ML estimates (not simulated directly)

Crystal	Space group	Case	Functional	Result
Rh2AgCu2Sc5Mg8	Cmmm	-	ML-r2SCAN	cell volume per atom 19.5 A^3/atom
NaCrS2O8	P-3	300 K	ML-r2SCAN+U	LTC along the c-axis 0.87 W/m-K
In26ReC26Se	F-43m	-	ML-r2SCAN+rVV10	energetic preference for ferromagnetism over the lowest-lying alternative ordering 0 meV per magnetic atom
Ba3Ga4Co3S12	P4/nmm	at 300 K	ML-r2SCAN	heat-capacity-weighted anharmonic linewidth (% of frequency) 1.88
Zn2BaF6	P2_1/c	-	ML-r2SCAN	first-order pressure coefficient of the electronic gap 32 meV/GPa
VBe3S4	P-43m	-	ML-HSE06	linear birefringence 0.002
SnAl4Pt3Ca2	P-4m2	-	ML-r2SCAN	DOS(EF) 0.451 per eV per atom
Tl2PdF4	P4/mmm	-	ML-r2SCAN	energy separation to the next conduction band 2.33 eV
MnOBr	C2/m	-	ML-r2SCAN	energetic preference for ferromagnetism over the lowest-lying alternative ordering -29 meV per magnetic atom
Ir4Ga3Ta2La21	P-4m2	-	ML-r2SCAN	spectral extent of optical hyperbolicity 0.000 eV
IrWCaO6	P-31c	-	ML-r2SCAN	hole mass parallel to the c-axis 7.5 m0
TaTlO4	P2/c	-	ML-r2SCAN	E_form (SOC) -2.17 eV/atom
LaRe4Ge2	R-3m	-	ML-r2SCAN	cell volume per atom 18.0 A^3/atom
ZnBaOTe	P6_3mc	300 K	ML-r2SCAN+rVV10	polycrystalline lattice thermal conductivity (100 nm grain size) 2.86 W/m-K
Cr2AlC(10-10)/TiW(110) [bcc (110)] interface	-	-	ML-r2SCAN+rVV10	contact potential across the interface -0.19 eV
Ga2PdLa6	I4/mmm	-	ML-r2SCAN	imaginary part of the interband dielectric function at 2 eV 21.5
MnTl3O3	P-1	-	ML-r2SCAN	Debye temp. 137 K
RuY4Ge8	Pmm2	-	ML-r2SCAN	ρ_calc 6.35 g/cc
AuPd3Cu3Ti4Sc	Cm	-	ML-r2SCAN	spectral extent of optical hyperbolicity 0.000 eV
Cu3Ir2Ca4	P-3m1	-	ML-r2SCAN	ρλ product along the best axis 19.2 ×10⁻¹⁶ Ω m²
TaFeBiNaO6	R3	-	ML-HSE06	linear birefringence 0.095
PtAl(111)/BAs(111)A interface, fit 4	-	-	ML-r2SCAN+rVV10	shortest interfacial contact distance 2.14 Å
Zr2Sc2Ge3Mo2O3	P-1	-	ML-r2SCAN	C13 98 GPa
Ca9Te2Pd6	C2/c	-	ML-r2SCAN	C33 67 GPa